Output of a DFT surrogate:

ML-DFT-r2SCAN gives Cs<sub>2</sub>Sr<sub>2</sub>Ga<sub>2</sub>PtF<sub>16</sub> in Imma a m<sub>e</sub>* of 5.6 m_e.
ML-DFT-r2SCAN predicts that Cs<sub>3</sub>NaIrO<sub>4</sub> in C2/c has a m<sub>e</sub>* of 19.2 m_e.
ML-DFT-r2SCAN predicts that K<sub>2</sub>TeO<sub>2</sub>F<sub>4</sub> in I4/m has a m<sub>e</sub>* of 0.90 m_e.
ML-DFT-r2SCAN gives K2In2B2As4O16(OH)2 in P-1 a m<sub>e</sub>* of 0.50 m_e.
ML-r²SCAN+rVV10 predicts that C<sub>36</sub>H<sub>34</sub>Mg<sub>2</sub> in P-1 has a m<sub>e</sub>* of 3.8 m_e.
ML-DFT-r2SCAN predicts that Na<sub>2</sub>BaPbO<sub>4</sub> in I-42m has a m<sub>e</sub>* of 0.45 m_e.
ML-r²SCAN+rVV10 predicts that Cs<sub>2</sub>RbCa<sub>2</sub>Cl<sub>7</sub> in I4/mmm has a m<sub>e</sub>* of 0.48 m_e.
ML-r²SCAN+rVV10 predicts that ZnCdFe2Pb2I12 in P42/nnm has a m<sub>e</sub>* of 2.50 m_e.
ML-DFT-r2SCAN gives SnF<sub>4</sub> in Im-3m a m<sub>e</sub>* of 0.52 m_e.
ML-DFT-r2SCAN predicts that CuCrO<sub>4</sub> in C2/m has a m<sub>e</sub>* of 5.8 m_e.
ML-r²SCAN+rVV10 gives ordered KI<sub>0.25</sub>Cl<sub>0.75</sub> in Cmmm a m<sub>e</sub>* of 0.42 m_e.
ML-DFT-r2SCAN predicts that Na<sub>3</sub>WO<sub>3</sub>Se in R3c has a m<sub>e</sub>* of 2.39 m_e.
ML-r²SCAN+rVV10 gives C<sub>13</sub>H<sub>15</sub>Cl<sub>2</sub>O<sub>5</sub>PS in P-1 a m<sub>e</sub>* of 8.2 m_e.
ML-DFT-r2SCAN gives Y<sub>3</sub>Au<sub>3</sub>Bi<sub>4</sub> in I-43d a m<sub>e</sub>* of 0.226 m_e.
ML-DFT-r2SCAN predicts that HfSn<sub>2</sub>S<sub>4</sub> in Pbam has a m<sub>e</sub>* of 0.70 m_e.
ML-r²SCAN+rVV10 gives K<sub>3</sub>CrO<sub>3</sub> in C2/m a m<sub>e</sub>* of 3.7 m_e.
ML-r²SCAN+U predicts that Cs<sub>2</sub>SrPu<sub>3</sub>O<sub>12</sub> in P-1 has a m<sub>e</sub>* of 7.0 m_e.
ML-r²SCAN+U predicts that CsGdNiO<sub>3</sub> in P2<sub>1</sub>/m has a m<sub>e</sub>* of 5.1 m_e.
ML-DFT-r2SCAN predicts that ordered CaSn<sub>0.5</sub>Ge<sub>0.5</sub>S<sub>2</sub> in I4/m has a m<sub>e</sub>* of 0.274 m_e.
ML-r²SCAN+U predicts that CsTiPdF<sub>6</sub> in C2 has a m<sub>e</sub>* of 28 m_e.
ML-r²SCAN+rVV10 predicts that NaMgGaAs2 in C2/m has a m<sub>e</sub>* of 0.157 m_e.
ML-r²SCAN+rVV10 gives CsAsGe2S6 in P21 a m<sub>e</sub>* of 1.24 m_e.
ML-r²SCAN+rVV10 gives SnCd<sub>3</sub>Cl<sub>8</sub> in P4/mmm a m<sub>e</sub>* of 0.50 m_e.
ML-r²SCAN+U gives CaMg<sub>3</sub>Cr<sub>16</sub>Sn<sub>4</sub>O<sub>32</sub> in F-43m a m<sub>e</sub>* of 3.9 m_e.